Estimated by a model fitted to DFT

- MgO in Fm-3m, F on O's site next to Y on Mg's site: surrogate HSE06 (remark: shallow levels aren't counted) transition level above valence band (+2/+1) 5.69 eV
- TiO2 in P42/mnm, +2 state of mobile interstitial Zr, rutile: ML-predicted HSE06 migration enthalpy 1.72 eV
- C in Fd-3m, nearest-neighbour configuration of an interstitial Li atom and Co at an interstitial site: surrogate HSE06 pair binding energy at total charge +2 -0.69 eV
- InGaZnO4 in P2/m, oxygen interstitial beside beryllium at a gallium site, an ordered alloy: surrogate HSE06 complex binding energy with E_F at the conduction band's bottom 0.1 eV
- 4H-SiC, one Pd atom in place of a host Si atom and As at a site normally held by Si on neighbouring sites: ML-predicted HSE06 binding energy of the -1 complex 0.82 eV
- hafnon, HfSiO4, Mg_Si substitution next to a Ni atom at an interstitial site: surrogate HSE06 complex binding energy, Mg_Si(0) + Ni_i(+3) → Mg_Si–Ni_i(+3) 1.77 eV
- diamond cubic Si in Fd-3m, Sn replacing a Si atom beside Pd substituting for Si: ML-predicted HSE06 defect-pair binding energy for Pd_Si(+1) + Sn_Si(0) → Pd_Si–Sn_Si(+1) 0.24 eV
- ZnSe, Fe in interstitial configuration in the +3 charge state, zinc-blende: estimated r2SCAN energy barrier for diffusion (excluding formation) 0.78 eV
- wurtzite ZnO in P63mc, P on the Zn site beside C in place of one O atom: ML-predicted HSE06 (remark: shallow levels aren't counted) E(+2/+1) − E_VBM 2.11 eV
- monoclinic ZrO2 in P21/c, N on O's site next to interstitial Cu: surrogate HSE06 (remark: shallow levels aren't counted) transition level above valence band (+1/0) 2.54 eV
- SnO2, Mo_int carrying total charge +2, rutile: surrogate r2SCAN migration barrier 1.32 eV
- bulk 2H-WSe2, Fe on interstitial sites carrying total charge 0: ML-r2SCAN activation energy for migration 1.04 eV